Surrogate-model predictions for materials that may not exist (not simulated directly).

ML-DFT-HSE06 run on cesium praseodymium chromium oxide CsPrCr2O8 (space group C2/m, monoclinic) (remark: 4f levels left out) finished: estimated electronic band gap = 4.0 eV
ML-r2SCAN+rVV10 run on P63mc AlN(11-20) on P63/mmc InGaO3(0001) (remark: this method failed a lab check) finished: interfacial work of separation = 2.4 J m⁻²
ML-DFT-r2SCAN run on Mg8In intermetallic (space group I4/mmm, tetragonal) finished: rigidity modulus = 21 GPa
ML-r2SCAN+rVV10 with HSE06 band edges run on MgO (100) [Fm-3m] contacted by Mo2C (101) [Pbcn] (remark: this method failed a lab check) finished: electron barrier height = 2.8 eV
ML-DFT-HSE06 run on Mg2ZnHg3Se3S3 (space group F222, orthorhombic), vacant Zn site (VZn) (remark: further charges may be stable) finished: (−1/0) level relative to the valence band maximum = 0.8 eV
ML-RPBE run on TiPt5Sb (space group P4/mmm), (001) surface finished: RPBE-calculated oxygen adsorption energy ΔE_O* = 1.8 eV
ML-DFT-r2SCAN run on Ga2GeO4 (space group Ama2, orthorhombic) finished: bulk elastic modulus = 50 GPa
ML-GW (G0W0@r2SCAN) run on Sc8Ge16O47S (space group P1) finished: estimated electronic band gap = 6.5 eV